Machine-learning estimates, not calculations

1. MoP(10-10)/Ti₉Se₂(100) interface: ML-predicted r2SCAN+rVV10 work of separation W_sep 4.28 J/m2
2. Fm-3m Co2MnSi(110) on P42/nmc Nb4O5(100): ML-predicted r2SCAN+rVV10 work of separation W_sep 3.12 J/m2
3. LaPt₂(111)/MgF₂(101) interface: ML-predicted r2SCAN+rVV10 (remark: this method failed a lab check: work of separation) work of separation W_sep 1.08 J/m2
4. Pm-3m ScPd3(111) on R-3m As(0001): ML-predicted r2SCAN+rVV10 work of separation W_sep 1.68 J/m2